Estimated by a model fitted to DFT

Formula	Method	Remark	Work of separation [J/m2]
CaAgAs(10-10) with a Ba2SnO4(001) overlayer	ML-r2SCAN+rVV10	-	1.04
BaSrTi2O6(110) [perovskite (100)] with a SrO2(001) overlayer	ML-r2SCAN+rVV10	-	0.61
Sn(101) with a Ti2N(110) overlayer	ML-r2SCAN+rVV10	-	3.56
In6WO12(0001) with an YbPd(111) overlayer	ML-r2SCAN+rVV10	this method failed a lab check: work of separation	1.82
SrHBr(001) with a PbS(111) overlayer	ML-r2SCAN+rVV10	-	0.19
BaCO3(101) with an Ir3Si(110) overlayer	ML-r2SCAN+rVV10	this method failed a lab check: work of separation	1.33
TbAs(100) with a V3B4(001) overlayer	ML-r2SCAN+rVV10	-	2.99
c-BN(100) with an YZn(110) overlayer	ML-r2SCAN+rVV10	this method failed a lab check: work of separation	2.97
RbHoSe2(10-14) with a ZnPdF6(0001) overlayer	ML-r2SCAN+rVV10	-	1.38
LiI(100) with an AuZn(100) overlayer	ML-r2SCAN+rVV10	this method failed a lab check: work of separation	0.45
Na(100) with a WSi2(001) overlayer	ML-r2SCAN+rVV10	-	1.54
AlNbO4(20-1) with a K(100) overlayer	ML-r2SCAN+rVV10	this method failed a lab check: work of separation	0.89